Output of a DFT surrogate (not first-principles results)

[ML-r2SCAN] amorphous 63P₂O₅·30B₂O₃·7Al₂O₃ (remark: a learned potential made the glass): static relative permittivity = 4.45